Surrogate-model predictions

surrogate HSE run on polar orthorhombic hafnium(IV) oxide (space group Pca2_1, #29), chromium interstitial defect paired with a fluorine atom occupying an oxygen lattice site (Cr_i–F_O) (remark: shallow levels aren't counted) finished: double acceptor level (-/2-) above E_v = 5.47 eV
surrogate HSE run on elemental silicon, vanadium interstitial defect paired with a copper interstitial defect (remark: shallow levels aren't counted) finished: double donor level (2+/+) above E_v = 0.48 eV
ML-estimated HSE run on 4H-carborundum (space group P6_3mc, #186), sodium interstitial defect paired with a nitrogen interstitial defect (Na_i–N_i) (remark: shallow levels aren't counted) finished: double donor level (2+/+) above E_v = 0.45 eV
estimated HSE run on zinc monoxide, zinc self-interstitial paired with an indium atom occupying a zinc lattice site (Zn_i–In_Zn) (remark: shallow levels aren't counted) finished: transition level (3+/+) above E_v = 2.22 eV
ML-predicted HSE run on CuAu-I ordered InGaAs2 (space group P-4m2), interstitial Cu next to interstitial vanadium (V, which isn't a vacancy), an ordered alloy (remark: shallow levels aren't counted) finished: donor level (+/0) above E_v = 0.59 eV
ML-HSE run on sapphire (aluminum(III) oxide), beryllium interstitial defect paired with a nitrogen atom occupying an oxygen lattice site (Be_i–N_O) (remark: shallow levels aren't counted) finished: triple donor level (3+/2+) above E_v = 0.52 eV
ML-HSE run on cubic diamond (carbon), carbon self-interstitial paired with a substitutional vanadium dopant (remark: shallow levels aren't counted) finished: donor level (+/0) above E_v = 1.51 eV
ML-HSE run on zirconium(IV) silicate (space group I4_1/amd, #141), zinc atom occupying a silicon lattice site paired with a chlorine atom occupying an oxygen lattice site (ZnSi–ClO) (remark: shallow levels aren't counted) finished: donor level (+/0) above E_v = 1.07 eV
ML-HSE run on baddeleyite (zirconium(IV) oxide), oxygen self-interstitial paired with a tin atom occupying a zirconium lattice site (O_i–Sn_Zr) (remark: shallow levels aren't counted) finished: double donor level (2+/+) above E_v = 1.02 eV
ML-HSE run on low quartz (silicon(IV) oxide), cadmium atom occupying a silicon lattice site paired with a carbon atom occupying a silicon lattice site (CdSi–CSi) (remark: shallow levels aren't counted) finished: donor level (+/0) above E_v = 0.84 eV
estimated HSE run on cubic BAs (space group F-43m), Ta on B's site next to Y on B's site (remark: shallow levels aren't counted) finished: double donor level (2+/+) above E_v = 0.69 eV
estimated HSE run on beta-Ga2O3 (space group C2/m), C on Ga's site next to S on O's site (remark: shallow levels aren't counted) finished: transition level (5+/3+) above E_v = 1.14 eV
estimated HSE run on InGaZnO4 (space group P2/m), Fe on Ga's site next to Ge on Zn's site, an ordered alloy (remark: shallow levels aren't counted) finished: double donor level (2+/+) above E_v = 1.98 eV
ML-HSE run on zinc-blende ZnS (space group F-43m, #216), gallium atom occupying a zinc lattice site paired with a chlorine atom occupying a sulfur lattice site (GaZn–ClS) (remark: shallow levels aren't counted) finished: transition level (2+/0) above E_v = 2.32 eV
estimated HSE run on ordered Hf0.5Zr0.5O2 (space group Pc, #7), lithium interstitial defect paired with a silicon atom occupying a zirconium lattice site (Li_i–Si_Zr), an ordered alloy (remark: shallow levels aren't counted) finished: transition level (+/-) above E_v = 4.85 eV
ML-predicted HSE run on gallium mononitride, rhenium atom occupying a gallium lattice site paired with a phosphorus atom occupying a nitrogen lattice site (ReGa–PN) (remark: shallow levels aren't counted) finished: donor level (+/0) above E_v = 2.47 eV
surrogate HSE run on antiferrodistortive strontium titanium trioxide, carbon interstitial defect paired with a scandium atom occupying a titanium lattice site (C_i–Sc_Ti) (remark: shallow levels aren't counted) finished: donor level (+/0) above E_v = 2.39 eV
surrogate HSE run on magnesium monoxide, gallium atom occupying an oxygen lattice site paired with an arsenic atom occupying a magnesium lattice site (GaO–AsMg) (remark: shallow levels aren't counted) finished: acceptor level (0/-) above E_v = 5.33 eV
ML-HSE run on zinc-blende Si0.5Ge0.5, tantalum atom occupying a silicon lattice site paired with an iodine atom occupying a silicon lattice site (TaSi–ISi), an ordered alloy (remark: shallow levels aren't counted) finished: double donor level (2+/+) above E_v = 0.5 eV
ML-estimated HSE run on bixbyite In2O3 (space group Ia-3), Cu on In's site next to Si on In's site (remark: shallow levels aren't counted) finished: acceptor level (0/-) above E_v = 1.66 eV
ML-HSE run on Si2N2O (space group Cmc21), interstitial Fe next to interstitial K (remark: shallow levels aren't counted) finished: double donor level (2+/+) above E_v = 2.47 eV
surrogate HSE run on c-boron nitride, copper interstitial defect paired with the nitrogen vacancy (Cu_i–V_N) (remark: shallow levels aren't counted) finished: donor level (+/0) above E_v = 3.1 eV
ML-estimated HSE run on 2H-moly disulfide, tin atom occupying a molybdenum lattice site paired with a phosphorus atom occupying a sulfur lattice site (SnMo–PS) (remark: shallow levels aren't counted) finished: triple acceptor level (2-/3-) above E_v = 1.28 eV
surrogate HSE run on rutile TiO2 (space group P42/mnm), Hf on Ti's site next to interstitial H (remark: shallow levels aren't counted) finished: donor level (+/0) above E_v = 3.17 eV
ML-HSE run on rutile germanium(IV) oxide, boron atom occupying a germanium lattice site paired with an aluminum atom occupying a germanium lattice site (BGe–AlGe) (remark: shallow levels aren't counted) finished: acceptor level (0/-) above E_v = 0.94 eV
ML-estimated HSE run on 2H-tungsten(IV) selenide, sodium interstitial defect paired with a chlorine atom occupying a selenium lattice site (Na_i–Cl_Se) (remark: shallow levels aren't counted) finished: double donor level (2+/+) above E_v = 0.91 eV
ML-estimated HSE run on aluminium nitride, potassium interstitial defect paired with a gallium atom occupying a nitrogen lattice site (K_i–Ga_N) (remark: shallow levels aren't counted) finished: transition level (5+/4+) above E_v = 0.44 eV
ML-predicted HSE run on zinc-blende InP (space group F-43m), vacancy of In next to interstitial N (remark: shallow levels aren't counted) finished: double acceptor level (-/2-) above E_v = 0.94 eV
ML-predicted HSE run on rhombohedral perovskite lanthanum aluminium oxide, aluminum vacancy paired with the aluminum vacancy (VAl–VAl) (remark: shallow levels aren't counted) finished: acceptor level (0/-) above E_v = 1.19 eV
ML-predicted HSE run on zircon-type hafnium(IV) silicate, nitrogen atom occupying an oxygen lattice site paired with a lanthanum atom occupying a silicon lattice site (NO–LaSi) (remark: shallow levels aren't counted) finished: triple donor level (3+/2+) above E_v = 1.46 eV